Task: estimate the ML-r²SCAN+rVV10 result for non-crystalline 61SrO-39HfO$_2$ (mol%) (remark: a learned potential made the glass).
Answer: ΔE$_{form}$ -3.42 eV per atom

Q: What does ML-r²SCAN+rVV10 give for non-crystalline 59.3ZrO$_2$-19.8La$_2$O$_3$-17.3SiO$_2$-3.7Nb$_2$O$_5$ (mol%) (remark: a learned potential made the glass)?
A: The ΔE$_{form}$ is -3.58 eV per atom.